compound	space group	case	theory	remark	result
WS₂ monolayer in contact with Cu (111)	-	-	ML-r2SCAN+rVV10	-	rigid work of separation 0.83 J m⁻²
ZrS₂ (0001)/CaMoO₄ (112) heterojunction	-	-	ML-r2SCAN+rVV10 with HSE06 band edges	-	valence-band edge of ZrS₂ above that of CaMoO₄ 1.65 eV
Ac₃Ba₃Ge₄P₉	No. 11	-	ML-DFT-r2SCAN	-	high-frequency dielectric constant ε∞ (r2SCAN) 9.7
amorphous Fe₅₇Co₃₃Y₁₀ (at.%)	-	-	ML-DFT-r2SCAN	a learned potential made the glass; the modulus is about 15% above a fully relaxed glass's	modulus of elasticity in tension 122 GPa
AcBa₂IrO₆	No. 2	-	ML-DFT-r2SCAN	-	shear modulus G 32.1 GPa
PRbSn	No. 122	(102)-oriented surface	ML-DFT-r2SCAN	-	surface energy σ 0.36 J m⁻²
PdS₂ monolayer in contact with WSi₂ (110)	-	-	ML-r2SCAN+rVV10 with HSE06 band edges	this method failed a lab check	n-type barrier height 0.72 eV
rhombohedral CuS₄Ti₂	-	(101̄4)-oriented surface	an ML model of the study of adsorption in HSE06 (starting from r2SCAN's structures)	-	ΔE_ads(H₂O) at the HSE06 level -0.64 eV
Mg₂N₂Sr	No. 164	-	ML-DFT-r2SCAN	-	static εr 15.9
FeNi₆Ti	No. 225	-	ML-DFT-r2SCAN	-	Drude plasma energy ħΩ_p 3.26 eV
ordered Zn₀.₄Cd₀.₆Te	No. 136	-	ML-r2SCAN+rVV10	-	estimated bandgap energy 1.35 eV
AuPd₆V₂	No. 12	(001)-oriented surface	ML-DFT-r2SCAN	-	surface energy σ 1.46 J m⁻²